compound & symmetry & theory & 66 component of the elastic stiffness tensor in Voigt notation [GPa] \\
\hline
In5Zn2Sn & I4/mmm & ML-r2SCAN & 9.8 \\
La8FeTi5 & I-4 & ML-r2SCAN & 16.2 \\
Ba2NiPtO6 & P21/c & ML-r2SCAN+U & 40.5 \\
Y2CrAgN & P4/mmm & ML-r2SCAN & 51.7 \\
ScCu4Zn8 & I4/mmm & ML-r2SCAN & 31.7 \\
SrAlON & Pca2_1 & ML-r2SCAN & 50.4 \\
Sr2FeGe2Si & Fmmm & ML-r2SCAN & 35.5 \\
HfZrRh & I4mm & ML-r2SCAN & 61.2 \\
MgIn2SnN4 & I-4 & ML-r2SCAN & 88.9 \\
Hf2FrIn & P4/mmm & ML-r2SCAN & 28.5 \\
Cs3In3(PO4)4 & C2/c & ML-r2SCAN & 30.2 \\
Sc3V11C12 & C2/m & ML-r2SCAN & 167.1 \\
La8AlCu6Pd2Rh3 & Cmcm & ML-r2SCAN & 21.8 \\
Sr3CoAl2 & P4/mmm & ML-r2SCAN & 28.2 \\
Ba2Se3Te & P1 & ML-r2SCAN+rVV10 & 15.5 \\
Ga5Fe5CuGe3P2 & P-4m2 & ML-r2SCAN & 67.7 \\
FrBi2S3F & P2_1/m & ML-r2SCAN & 19.4 \\
Sr2Pt4In3Sb & P-4m2 & ML-r2SCAN & 9.4 \\
Ba2Zn3Ga5 & P-4m2 & ML-r2SCAN & 28.7 \\
Hf4Mn4Zn6H & Amm2 & ML-r2SCAN & 76.6 \\
Ba2Mg5SnB2O11 & P1 & ML-r2SCAN+rVV10 & 46.2 \\
YLaSi3 & Cmcm & ML-r2SCAN & 61.7 \\
Tm4Re6Si5Ge5 & P4/mmm & ML-r2SCAN & 110.3 \\
GaNiIrSb2 & Cmc2_1 & ML-r2SCAN & 56.4 \\